Estimates, from a fitted model

Columns: ML-estimated thermal conductivity [W/(m K)]; ML-estimated mean atomic volume [Å³]; ML-estimated melting point [kelvin]; ML-estimated heat of formation [eV/atom]
Cd8Sn3Ge: 22.6, 24.6, 581, -0.01
AgPSe2: 0.76, 22.3, 775, -0.14
Zr0.9Sc0.1O1.9091: 3.44, 11.48, 2433, -3.81
Cu3Ho4O9: 3.42, 12.49, 2012, -2.75
In2S5: 1.37, 23.5, 968, -0.51
TaO3: 6.7, 12.17, 2028, -2.91
Mg3FeS5: 2.25, 19.71, 1360, -1.25
Eu4Si3Ge5: 7.0, 22.7, 1317, -0.63
Sr2Zr2WO9: 1.67, 13.44, 2087, -3.27
HfNiSb: 11.0, 17.40, 1785, -0.67
Ir0.92Pd0.08: 99, 14.17, 2427, 0.03
GdPRh: 8.0, 18.28, 1875, -1.33
YRhMoO6 (#163): 3.92, 12.15, 1705, -2.29
Zn8Sn3Ge: 26.8, 20.0, 661, -0.02
Ho0.9Tb0.1: 7.9, 31.1, 1582, -0.09
KNaGdTaO5: 1.88, 14.84, 1786, -3.01
Pd0.61La0.001F2.39: 2.79, 12.62, 562, -1.31
SrLiCO3F: 1.92, 13.22, 1341, -2.68
Dy3FeO6: 4.03, 13.32, 2201, -3.35
AgSc5Se8: 1.94, 23.9, 1693, -1.67
Bi0.06As0.94: 1.81, 22.7, 834, -0.01
MnAs2Se4: 2.29, 24.5, 803, -0.35
ZnP: 3.11, 17.48, 1174, -0.30
Nd2S5: 1.61, 21.6, 1534, -1.77